formula  symmetry  system  functional  remark  result
monoclinic V3(PO4)4  P21/c  -  ML-r2SCAN+U  -  hole eff. mass 12.4 m_e
trigonal germanium oxide (GeO2)  P3121  antimony-for-germanium substitution, growth conditions giving the lowest defect formation energy  ML-r2SCAN with HSE06 band edges  further charges may be stable  formation energy with the Fermi level at midgap 0.59 eV
hexagonal AlSbTeO6  P-62c  -  ML-r2SCAN  -  rigidity modulus 77 GPa
(001) tetragonal MgSi2O5 surface  I41/a  -  ML-r2SCAN  -  surface formation energy 1.05 J/m2
orthorhombic VTcAs2  Pmc21  -  ML-r2SCAN  -  ΔHf -0.40 eV/atom
rhombohedral Mg3Al2O6  R-3m  -  ML-r2SCAN  without LO-TO splitting  highest Γ-point phonon frequency 904 cm-1
LaInO3  Pnma  (100) surface, from the bulk band edges  ML-HSE06  -  ionization energy 6.74 eV
amorphous silicon tantalum oxide (Ta/(Si+Ta) = 0.03)  -  -  ML-r2SCAN  a learned potential made the glass  per-atom formation energy -2.92 eV/atom
Sc3HgC  Pm-3m  -  ML-r2SCAN  -  predicted energy band gap 0.00 eV
dinickel boride (101) (I4/mcm) contact to bismuth vanadate (010) (Pbcn)  -  -  ML-r2SCAN+rVV10 with HSE06 band edges  this method failed a lab check  n-type Schottky barrier height 0.59 eV
(101) orthorhombic LaCo2B2 surface  Fddd  -  ML-r2SCAN  -  r2SCAN-calculated oxygen adsorption energy ΔE_O -2.28 eV
tetragonal ZnAl4As4Te  I-4  vacant zinc site, growth conditions giving the lowest defect formation energy  ML-r2SCAN+rVV10 with HSE06 band edges  further charges may be stable  formation energy with the Fermi level at midgap 1.17 eV
triclinic KAsP2O7  P-1  -  ML-r2SCAN  -  static dielectric constant ε0 6.9
cubic KLaCaNbO6  F-43m  -  ML-r2SCAN  -  predicted energy band gap 0.00 eV
titanium disilicide (010) (Fddd) contact to ZrGeTe4(010) (Cmc21)  -  -  ML-r2SCAN+rVV10 with HSE06 band edges  this method failed a lab check  n-type Schottky barrier height 0.38 eV
monoclinic Cd3Be2O5  Pm  zinc-for-beryllium substitution, growth conditions giving the lowest defect formation energy  ML-r2SCAN+rVV10 with HSE06 band edges  further charges may be stable  formation energy with the Fermi level at midgap -0.03 eV
Fm-3m Rh(100) on Fm-3m RbF(100)  -  -  ML-r2SCAN+rVV10 with HSE06 band edges  this method failed a lab check  n-type Schottky barrier height 3.10 eV
hexagonal Co6RhPt  P-6m2  -  ML-r2SCAN  -  bulk modulus 225 GPa
tetragonal Ba2Au3ZnFe4  P-4m2  -  ML-r2SCAN  -  predicted energy band gap 0.00 eV
Ti(CO3)2  P-3  -  ML-r2SCAN  -  predicted energy band gap 2.53 eV
rhombohedral Sr3Ga7In2  R-3m  -  ML-r2SCAN  -  bare plasma frequency ωpl 4.91 eV
UMn12AlGa10Ni6  P4/mmm  -  ML-r2SCAN  -  bare plasma frequency ωpl 2.89 eV
monoclinic InGa2As3  Cc  ruthenium-for-indium substitution, growth conditions giving the lowest defect formation energy  ML-r2SCAN+rVV10 with HSE06 band edges  further charges may be stable  formation energy with the Fermi level at midgap 2.47 eV
Rb3(CO3)F  R-3c  O vacancy  ML-HSE06  further charges may be stable  trap level Et − Ev (1+/0) 2.23 eV
monoclinic In2WN4  Cc  -  ML-r2SCAN  -  αV/3 at 300 K 3.2 ×10⁻⁶ K⁻¹
monoclinic Ba6Mg9Cd3Ge2O14  Cc  -  an ML model of a calculation of effective masses (r2SCAN on HSE06's structure, without spin-orbit coupling)  -  direction-averaged hole mass 1.48 m_e
LiCr2TiS6  P-3m1  Cr and Ti on each other's sites, charge: 0  ML-r2SCAN+rVV10  -  site-exchange energy for two neighboring atoms -0.11 eV
niobium nitride (100) (Fm-3m) contact to hafnium silicate (110) (I41/amd)  -  -  ML-r2SCAN+rVV10 with HSE06 band edges  this method failed a lab check  n-type Schottky barrier height 1.85 eV
tetragonal LiGa3As2Se2  P-4m2  -  ML-r2SCAN  -  conduction-band effective mass 0.113 m_e
Fm-3m SrCl2(111) on F-43m AlAs(110)  -  -  ML-r2SCAN+rVV10  this method failed a lab check  interface separation energy 0.51 J/m2
TePtRhW2  R3m  -  ML-r2SCAN  -  predicted energy band gap 0.00 eV
trigonal Ge2(SnN2)N2  P321  -  ML-HSE06  without LO-TO splitting  highest Γ-point phonon frequency 905 cm-1